Machine-learning estimates, not calculations

- 4H-SiC (space group P63mc), B on the C sublattice and Mg substituting for Si on neighbouring sites: estimated HSE06 (remark: shallow levels aren't counted) transition level above valence band (-1/-2) 1.76 eV
- α-quartz SiO2, Ag on Si's site next to a vacancy of O: estimated HSE06 (remark: shallow levels aren't counted) transition level above valence band (-2/-3) 5.88 eV
- monoclinic ZrO2 (space group P21/c), N at an O site next to a Re atom occupying a Zr site: ML-estimated HSE06 (remark: shallow levels aren't counted) transition level above valence band (0/-1) 4.12 eV
- h-BN, complex of a Mg_B substitution and a missing N atom: surrogate HSE06 (remark: shallow levels aren't counted) ε(0/-1) − E_V 4.35 eV